Formula & Symmetry & Theory & Distance to the next valence band [eV] \\
\hline
orthorhombic ScSiO$_{2}$N & Cmcm & ML-DFT (r2SCAN) & 0.163 \\
orthorhombic K$_{3}$FI$_{2}$ & Immm & ML-r2SCAN+rVV10 & 0.007 \\
monoclinic NaKSiSe$_{3}$ & C2/m & ML-r2SCAN+rVV10 & 0.032 \\
triclinic CdSi$_{4}$HgH$_{12}$S$_{8}$ & P-1 & ML-r2SCAN+rVV10 & 0.040 \\
triclinic Cs$_{4}$(H$_{3}$AsO$_{4}$)(HSO$_{4}$)$_{2}$(SO$_{4}$) & P-1 & ML-DFT (r2SCAN) & 0.005 \\
orthorhombic AgAlTeS & I2$_{1}$2$_{1}$2$_{1}$ & ML-r2SCAN+rVV10 & 0.131 \\
monoclinic CsCd(SCN)$_{3}$ & P2$_{1}$/c & ML-DFT (r2SCAN) & 0.000 \\
orthorhombic Na$_{2}$ZrSeSO & Cmcm & ML-r2SCAN+rVV10 & 0.132 \\